# Estimates from a network trained on simulations for real and hypothetical materials

We ran ML-DD-RSH-CAM on Pd incorporated on the Cd sublattice in sodium cadmium chloride (Na6CdCl8) (Fm-3m, no. 225) (remark: further charges may be stable) and found that its transition level above valence band (+1/0) is 2.60 eV. We ran ML-DD-RSH-CAM on Cl on O's site in BaMoO4 (I41/a) (remark: further charges may be stable) and found that its transition level above valence band (+1/0) is 4.49 eV. When Ti on the Sb site in Sb4Ti3O12 (Pc, no. 7) is calculated with ML-HSE06 (remark: further charges may be stable), the transition level above valence band (+1/0) is 2.42 eV. When interstitial Cd in CdGa3SiP5 (C2221) is calculated with ML-r2SCAN+rVV10 with HSE06 band edges (remark: further charges may be stable), the transition level above valence band (+1/0) is 1.62 eV. When Ba incorporated on the Au sublattice in gold zinc aluminum telluride (AuZnAlTe3) (Cm, no. 8) is calculated with ML-r2SCAN+rVV10 with HSE06 band edges (remark: further charges may be stable), the transition level above valence band (+1/0) is 1.02 eV. We ran ML-HSE06 on F vacancy in SrAlF5 (C2/c) (remark: further charges may be stable) and found that its transition level above valence band (+1/0) is 7.51 eV. When F incorporated on the O sublattice in Ba3Si2W2O13 (P4_2/mnm, no. 136) is calculated with ML-HSE06 (remark: further charges may be stable), the transition level above valence band (+1/0) is 3.67 eV. When an O interstitial in RaSeO4 (Pnma, no. 62) is calculated with ML-r2SCAN with HSE06 band edges (remark: further charges may be stable), the transition level above valence band (+1/0) is 1.72 eV. When N incorporated on the O sublattice in V2Te2O9 (P2_1/c, no. 14) is calculated with ML-r2SCAN with HSE06 band edges (remark: further charges may be stable), the transition level above valence band (+1/0) is 1.11 eV. When interstitial H in MoSeS (molybdenum sulfide selenide) (P-6m2, no. 187) is calculated with ML-r2SCAN+rVV10 with HSE06 band edges (remark: further charges may be stable), the transition level above valence band (+1/0) is 0.94 eV. We ran ML-DD-RSH-CAM on Br incorporated on the O sublattice in Au2O7Se2 (Pba2, no. 32) (remark: further charges may be stable) and found that its transition level above valence band (+1/0) is 2.50 eV. We ran ML-r2SCAN+rVV10 with HSE06 band edges on Sb on the Al site in ordered AlSb0.5As0.5 (P-4m2, no. 115) (remark: further charges may be stable) and found that its transition level above valence band (+1/0) is 0.89 eV.